Estimates, from a fitted model

Columns: ML-estimated highest optical phonon frequency [cm⁻¹]; ML-estimated shear modulus [gigapascals]; ML-estimated thermal conductivity [W/m·K]; ML-estimated bulk modulus [GPa]
Ti₂S₃ 380 51 2.61 88
Tb₀.₉₉Er₀.₀₁AsO₄ 880 58 8.6 135
AlYbSb2 (space group P4/nmm) 270 24.5 6.7 57
YbY₂Sn₂Ir₆ 250 64 10.4 181
TbAsS₄ (space group I4₁/amd, tetragonal) 450 21.0 2.65 49.1
K2PdSb2 230 10.1 0.99 20.6
Tb₂ZnGeO₆ 710 70 3.07 166
Sm(SH)₃ 2300 18.8 1.45 34.5
Ba3InAsO3 (space group P63/mmc) 530 30.3 1.42 53
La₂NiIrO₆ 650 49.9 3.05 170
Rb₃TaW₂N₁₁ 1300 20.4 2.21 38.7
Y₂TeMo₆H₃₆O₄₂ 2700 13.7 1.54 28.0
SeO 680 10.8 3.74 18.6
SrCo₃C 630 59 5.1 127
FeMg2N4Sb 770 63 11.1 124
La3Al5O12 (space group Ia-3d) 860 92 8.3 166
CuS2Cl 430 12.8 1.91 30.0
RbGaBr4 270 5.4 0.54 10.9
TaMnSe₃ (space group R-3, rhombohedral) 260 27.4 2.67 52
TiC₀.₆₈₂₅Ge₀.₂₂₇₅ 700 139 35.6 190
Ti₀.₆₆Zr₀.₃₄Te₂ 260 19.6 4.33 29.1
EuGd2Se4 200 29.6 1.20 61
Sn5Co2F24 670 24.6 2.28 32.1
Mn₃Tl (space group Pm-3n, cubic) 220 38.7 4.84 65
EuGaB₄ (space group P6/mmm, hexagonal) 970 105 13.9 130
IF₄.₅Cl₀.₅ 650 7.1 0.71 11.8
Ba₂NiWS₆ 450 27.2 0.77 55
Zn0.8Be0.2Se 480 32.5 5.0 71
TaBaAs 240 28.4 2.03 57
Ba₃Ga₂SbN₃ 620 30.1 1.80 57
SiAg2F6 (space group Fm-3m) 770 11.5 0.98 46.1
CeSbTe₃ 160 20.8 0.66 41.9